1. Ca3 Pt4 Sr2 in P2₁/c, #14, (001) facet: ML-RPBE hydrogen adsorption energy calculated with the RPBE functional -0.44 eV
2. Ca1 O4 Y2 in Pnma, #62, (100) facet, from the bulk band edges: ML-HSE06 hybrid DFT ionisation energy 5.31 eV